Estimates for ideal, clean interfaces

cubic SrTl (110)/hexagonal Cr₂AlC (10-10) stack by estimated r²SCAN+rVV10 -> work of separation 1.48 J/m²
rhombohedral MoB₂ (10-14)/tetragonal BaTe₃ (100) stack by estimated r²SCAN+rVV10 (remark: this method failed a lab check: work of separation) -> work of separation 1.67 J/m²
monoclinic NbSb₂ (20-1)/cubic Nb₃Al₂C (100) stack by estimated r²SCAN+rVV10 -> work of separation 2.19 J/m²
orthorhombic Zr₂Se (100)/delafossite PtCoO₂ (0001) stack by estimated r²SCAN+rVV10 -> work of separation 4.53 J/m²
Fm-3m HfN(100) on Fm-3m Al(100) by estimated r²SCAN+rVV10 -> work of separation 1.95 J/m²
Rh (111) deposited on LiTaO₃ (11−20) by estimated r²SCAN+rVV10 (remark: this method failed a lab check: a work of adhesion's change between two substrates) -> work of separation 1.34 J/m²
cubic SrMg (100)/hexagonal NbSi₂ (0001) stack by estimated r²SCAN+rVV10 -> work of separation 2 J/m²
cubic AlAs (100)/cubic BaS (100) stack by estimated r²SCAN+rVV10 -> work of separation 0.75 J/m²
hexagonal Ho (10-10)/orthorhombic Al₄CO₄ (010) stack by estimated r²SCAN+rVV10 (remark: this method failed a lab check: work of separation) -> work of separation 2.08 J/m²
orthorhombic NiGe (101)/tetragonal BaCu₂O₂ (101) stack by estimated r²SCAN+rVV10 (remark: this method failed a lab check: work of separation) -> work of separation 1.04 J/m²
cubic LaPd₃ (100)/cubic RbF (100) stack by estimated r²SCAN+rVV10 (remark: this method failed a lab check: work of separation) -> work of separation 0.46 J/m²
monoclinic CuAl (10-1)/cubic NaCl (100) stack by estimated r²SCAN+rVV10 (remark: this method failed a lab check: work of separation) -> work of separation 0.48 J/m²
rhombohedral LaCuO₂ (01-12)/tetragonal La₂O₂Te (101) stack by estimated r²SCAN+rVV10 -> work of separation 0.75 J/m²
Fm-3m Ni(100) on P63/mcm Ti5Si3(10-11) by estimated r²SCAN+rVV10 -> work of separation 4.62 J/m²
cubic TbHg (100)/bcc Cs (110) stack by estimated r²SCAN+rVV10 -> work of separation 0.61 J/m²
Sb (0001) deposited on NaF (001) by estimated r²SCAN+rVV10 (remark: this method failed a lab check: a work of adhesion's change between two substrates) -> work of separation 0.19 J/m²
Cmcm YGe3(010) on P42/n Zr3Ge(100) by estimated r²SCAN+rVV10 -> work of separation 3.6 J/m²
cubic Ca (100)/orthorhombic SrSnO₃ (010) stack by estimated r²SCAN+rVV10 (remark: this method failed a lab check: work of separation) -> work of separation 3.43 J/m²
β-Co (110)/B3 AlSb (110) stack by estimated r²SCAN+rVV10 (remark: this method failed a lab check: work of separation) -> work of separation 2.71 J/m²
Zr(0001) on C(001) (diamond structure) by estimated r²SCAN+rVV10 (remark: this method failed its lab check) -> work of separation 4.46 J/m²
orthorhombic WTe₂ (001)/cubic YIr₂ (111) stack by estimated r²SCAN+rVV10 -> work of separation 1.7 J/m²
Ga (010) deposited on O-terminated PdCoO₂ (0001) by estimated r²SCAN+rVV10 (remark: this method has passed no lab check, and failed one on pairs that react) -> work of separation 3.21 J/m²
face-centered cubic Au (110)/hexagonal Tc (0001) stack by estimated r²SCAN+rVV10 -> work of separation 3.23 J/m²
hexagonal Sc₅Si₃ (10-10)/cubic RbAu (110) stack by estimated r²SCAN+rVV10 (remark: this method failed a lab check: work of separation) -> work of separation 1.47 J/m²